Output of a DFT surrogate for known or invented materials (not calculations).

We ran ML-HSE06 hybrid DFT on amorphous Ge4As5Se74Te17 (remark: a learned potential made the glass) and found that its predicted E$_{g}$ (without band tails) is 1.81 eV.
When In$_{3}$Te$_{2}$As$_{2}$ (space group R$\bar{3}$m) is calculated with ML-r2SCAN meta-GGA, the heat of formation is -0.25 eV atom⁻¹.
We ran ML-r²SCAN with HSE06 band edges on N at the O position in Pr$_{5}$Si$_{2}$O$_{8}$(SeO$_{3}$)$_{3}$F (space group P$\bar{1}$) (remark: further charges may be stable; 4f levels left out) and found that its E(0/-) - E$_{VBM}$ is 1.99 eV.
We ran ML-DD-RSH-CAM on Cs at the Sr position in Sr$_{5}$Nb$_{4}$O$_{15}$ (space group P$\bar{3}$m1) (remark: further charges may be stable) and found that its E(0/-) - E$_{VBM}$ is 1.77 eV.
When a neutral Be vacancy in Y$_{2}$RuBe$_{3}$Si$_{4}$ (space group P$\bar{4}$m2) (beryllium-rich environment) is calculated with ML-r2SCAN meta-GGA, the E$_{form}$ is 0.50 eV.
We ran ML-r2SCAN meta-GGA on the scandium monogermanide–indium arsenide (100) interface and found that its interfacial energy σ is -0.24 J/m².
When the (201) facet of strontium metaphosphate (space group P4$_{2}$/mnm) (from the bulk band edges) is calculated with ML-HSE06 hybrid DFT, the E$_{vac}$ − E$_{VBM}$ is 8.03 eV.
When a neutral O vacancy in Ca6ZnNi2Ge6O21 (space group P-1) (O-rich) is calculated with ML-r2SCAN meta-GGA, the E$_{form}$ is 3.56 eV.